Estimates, from a fitted model

# ML-estimated workfunction [eV]
VPtP, 4.78
V₄Cu₄SeF₁₉, 6.20
CsCd₀.₃Fe₀.₇Au₃C₆N₆, 4.86
Cr₃Pt₄, 4.91
InO, 4.55
Nb₂V₁₂O₁₇, 3.93
MgS₂, 4.83
GePbS₂, 4.67
CrAsS₄, 4.91
Zr₂Rh₅, 4.48
Sm1.99Si2Cd1.01, 3.66
Pd₀.₂₅Pt₀.₇₅, 5.59
TiGe, 4.20
FeV₃, 4.41
AgIn(AsSe₃)₂, 5.33
KB₁₅, 3.43
La₀.₅Ce₀.₅B₅.₈₆, 2.43
MoIn, 4.34
WSeBr₄, 5.20
AlAgHN, 4.55
La₀.₅Sr₀.₅B₆, 2.63
InCo₃Br, 4.19
Li4Ca2Ba(SiN3)2, 3.15
CsErGeS4, 4.40